Machine-learning estimates, not calculations

We ran ML-predicted r2SCAN+rVV10 on Pm-3m HfIr3(111) on R-3m Ge4As2Te7(0001) (remark: this method failed a lab check: work of separation) and found that its work of separation is 1.9 J/m².
We ran ML-predicted r2SCAN+rVV10 on Al(001)/FeB-structured TiSi(210) (remark: this method has passed no lab check, and failed one on pairs that react) and found that its work of separation is 2.16 J/m².
We ran ML-predicted r2SCAN+rVV10 on a C15 HfMo2(111)/CrB-type TaB(111) stack and found that its work of separation is 5.43 J/m².
We ran ML-predicted r2SCAN+rVV10 on an orthorhombic Fe3Al2Si4(010)/cubic GaAs(110) stack (remark: this method failed a lab check: work of separation) and found that its work of separation is 1.86 J/m².
When a cubic HfRu(100)/tetragonal Ba4Sb2O(001) stack is calculated with ML-predicted r2SCAN+rVV10 (remark: this method failed a lab check: work of separation), the work of separation is 1.74 J/m².
We ran ML-predicted r2SCAN+rVV10 on a trigonal SnSe2(0001)/orthorhombic Sc2Se3(001) stack and found that its work of separation is 0.32 J/m².
When Fm-3m Ni(110) on P4/nmm BiOCl(001) is calculated with ML-predicted r2SCAN+rVV10 (remark: this method failed a lab check: work of separation), the work of separation is 0.88 J/m².
We ran ML-predicted r2SCAN+rVV10 on P63/mmc Zn(0001) on C2/c Ta6S(001) and found that its work of separation is 3.4 J/m².
When P6/mmm YSi2(10-10) on P-3m1 Pr2O2S(01-11) is calculated with ML-predicted r2SCAN+rVV10 (remark: this method failed a lab check: work of separation), the work of separation is 0.76 J/m².
When a hexagonal AlB2(10-12)/delafossite CuCrO2(1-102) stack is calculated with ML-predicted r2SCAN+rVV10 (remark: this method failed a lab check: work of separation), the work of separation is 2.32 J/m².
When a tetragonal ZnCN2(100)/brownmillerite Ba2In2O5(100) stack is calculated with ML-predicted r2SCAN+rVV10, the work of separation is 1.13 J/m².
We ran ML-predicted r2SCAN+rVV10 on a tetragonal W2B(101)/cubic ZrMo2(111) stack and found that its work of separation is 5.66 J/m².
We ran ML-predicted r2SCAN+rVV10 on a L12 NbRh3(100)/cubic Mo3Si(100) stack and found that its work of separation is 4.71 J/m².
We ran ML-predicted r2SCAN+rVV10 on a tetragonal Hf3Ge2(110)/hexagonal K3P(10-10) stack (remark: this method failed a lab check: work of separation) and found that its work of separation is 1.51 J/m².
When In(101)/TiSi2(001) (C49 type) is calculated with ML-predicted r2SCAN+rVV10 (remark: this method has passed no lab check, and failed one on pairs that react), the work of separation is 1.45 J/m².
We ran ML-predicted r2SCAN+rVV10 on a trigonal Ag2BaS2(0001)/orthorhombic BaCu2Se2(101) stack and found that its work of separation is 0.74 J/m².